The following values are all machine-learning estimates of the named functional's results, rather than calculations or measurements. Some random noise has been added.

For reference, the surrogate r2SCAN work of separation (relaxed separated slabs minus the joined interface, per unit area, with the impurity on its preferred side) for an interface holding 2.8 atoms/nm² of O between Sb(0001) and Nb-ended NbB2(0001) (aluminium diboride structure) (remark: not checked against measurements) is about 1.29 J/m2.
The value we adopt for the surrogate r2SCAN+rVV10 relaxed work of separation (impurity left on the energetically preferred surface) of Pt(111) in contact with SiO2(101) (α-cristobalite structure) across an interface containing 11.0 atoms of F per square nanometre (remark: this method failed a lab check: a work of adhesion's change between two substrates) is 0.5 J/m2.
Density functional theory with surrogate r2SCAN+rVV10 puts the relaxed work of separation (cost per unit area of detaching the film, with the impurity on the more favourable face) for Cu(001) in contact with aluminium diboride-type MgB2(10-11) across an interface containing S at 0.62 monolayer coverage (remark: this method has passed no lab check, and failed one on pairs that react) at 1.9 J/m².
The surrogate r2SCAN number for the interfacial work of separation of Cr(110) on CaF2(111) (fluorite structure) with N at 3/4 monolayer coverage between them (remark: not checked against measurements) is 0.0 J/m².
The short answer is that the surrogate r2SCAN+rVV10 work of separation (relaxed separated slabs minus the joined interface, per unit area, with the impurity on its preferred side) for the Al(111)-on-TaB(111) (CrB structure) interface carrying B at a dose of 1.4e15 cm^-2 (remark: this method has passed no lab check, and failed one on pairs that react) is 2.8 J/m².
Surrogate r2SCAN+rVV10 | Cu(001) on HfO2(-111) (baddeleyite structure) with 5.7e14 atoms/cm² of B between them (remark: this method failed a lab check: a work of adhesion's change between two substrates) | interfacial work of separation | 1.40 J/m2
Using surrogate r2SCAN+rVV10, we find that the relaxed film-substrate work of separation for an overlayer of Rh(111) on rock salt-type KBr(001) with N at an areal density of 4.1 nm^-2 at the buried interface (remark: this method failed a lab check: a work of adhesion's change between two substrates) is 0.4 J/m2.
In this work, the film-substrate work of separation (including relaxation, with the impurity remaining on the surface where it is more stable) for the Pd(001)/PtCoO2(01-12) (delafossite structure) interface with Mg at a dose of 1.2e15 cm^-2 (remark: this method has passed no lab check, and failed one on pairs that react) at the surrogate r2SCAN+rVV10 level is 2.92 J/m2.
For the Pd(111)/Hf-ended SrHfO3(101) (orthorhombic perovskite structure) junction incorporating O at a coverage of 0.57 ML (remark: this method failed a lab check: a work of adhesion's change between two substrates), we find the surrogate r2SCAN+rVV10 impurity-modified work of separation to be 1.20 J/m2.
Modelling the Sn(100)/Mo-ended SrMoO3(001) (cubic perovskite structure) interface after the addition of an amount of Cl equivalent to 0.60 ML (remark: not checked against measurements) with surrogate r2SCAN, one finds that the relaxed work of separation is 0.2 J/m².
For the relaxed adhesion energy (work per area to split the interface, minimized over which surface keeps the impurity) for B-ended CuAl2-type Ta2B(001) covered first with a sheet density of 3.0e14 S atoms per cm² and then with La(111) (remark: not checked against measurements), the surrogate r2SCAN value is 2.0 J/m².
Applied to the Bi(0001)/MnP-type PtSi(111) interface with H at an areal density of 12.0 nm^-2 (remark: not checked against measurements), surrogate r2SCAN gives the work of separation after relaxation as 0.1 J/m².
Method: surrogate r2SCAN+rVV10; property: relaxed adhesion energy (work per area to split the interface, minimized over which surface keeps the impurity); structure: Au(001) in contact with Al-ended Nb2AlC(0001) (211 MAX structure) across an interface containing an amount of F equivalent to 2/3 ML (remark: this method has passed no lab check, and failed one on pairs that react); value: 1.57 J/m2.
Applied to an interface holding B at a dose of 8.1e14 cm^-2 between Cu(111) and calcium hexaboride-type YB6(111) (remark: not checked against measurements), surrogate r2SCAN gives the relaxed interfacial work of separation as 2.1 J/m².
According to surrogate r2SCAN+rVV10, the relaxed work of separation (cost per unit area of detaching the film, with the impurity on the more favourable face) for a layer of Ir(111) on a substrate of ZrO2(101) (tetragonal zirconia structure) with 11.0 atoms of Zr per square nanometre sandwiched between them (remark: this method failed a lab check: a work of adhesion's change between two substrates) equals 2.4 J/m2.
For baddeleyite-type ZrO2(111) coated with Pd(111), with B at a dose of 1.3e15 cm^-2 at the boundary (remark: not checked against measurements), the relaxed adhesion energy (work per area to split the interface, minimized over which surface keeps the impurity) at the surrogate r2SCAN level of theory is 1.2 J/m².
